Machine-learning estimates, not calculations

surrogate r²SCAN+rVV10 run on Pnnm CaCl2(010) on R-3m Ba3Nb2O8(01-12) finished: work of separation = 0.98 J m⁻²
surrogate r²SCAN+rVV10 run on C2/c Pd5B2(201) on Pm-3m TmAu(111) finished: work of separation = 3.28 J m⁻²
surrogate r²SCAN+rVV10 run on Ni₂Si(001) on top of NdMg₂(110) finished: work of separation = 3.34 J m⁻²
surrogate r²SCAN+rVV10 run on Li₂Se(110) on top of SrHfO₃(001) finished: work of separation = 1.35 J m⁻²
surrogate r²SCAN+rVV10 run on BaMg₂Sb₂(0001) on top of BeO(0001)B finished: work of separation = 1.07 J m⁻²
surrogate r²SCAN+rVV10 run on Fm-3m Co2MnGa(100) on Pm-3m Ti3AlN(100) finished: work of separation = 5.27 J m⁻²
surrogate r²SCAN+rVV10 run on ZrRu(100) on top of PdSi(011) finished: work of separation = 4.27 J m⁻²
surrogate r²SCAN+rVV10 run on LaSn₃(110) on top of SnSe(100) (Pnma) (remark: this method failed a lab check: work of separation) finished: work of separation = 0.78 J m⁻²
surrogate r²SCAN+rVV10 run on P63/mmc Lu(0001) on Fm-3m BaS(100) (remark: this method failed a lab check: work of separation) finished: work of separation = 1.01 J m⁻²
surrogate r²SCAN+rVV10 run on TiB₂(101̄1) on top of Zr₂InN(0001) finished: work of separation = 4.53 J m⁻²
surrogate r²SCAN+rVV10 run on spinel-structured MgAl₂O₄(001) with a Ce(111) overlayer (remark: this method failed a lab check: a work of adhesion's change between two substrates) finished: work of separation = 1.14 J m⁻²
surrogate r²SCAN+rVV10 run on Sr₃V₂O₈(011̄2) on top of YNiSb(110) finished: work of separation = 1.03 J m⁻²
surrogate r²SCAN+rVV10 run on CoB(110) on top of Ni₃Sn₄(001) finished: work of separation = 3.34 J m⁻²
surrogate r²SCAN+rVV10 run on scheelite-structured LiYF₄(112) with a W(110) overlayer (remark: this method failed a lab check: a work of adhesion's change between two substrates) finished: work of separation = 0.63 J m⁻²
surrogate r²SCAN+rVV10 run on SrRuO₃(010) on top of Na₂S₅(001) (remark: this method failed a lab check: work of separation) finished: work of separation = 0.98 J m⁻²
surrogate r²SCAN+rVV10 run on lithium niobate-structured LiTaO₃(112̄0) with a Pb(001) overlayer (remark: this method failed a lab check: a work of adhesion's change between two substrates) finished: work of separation = 0.45 J m⁻²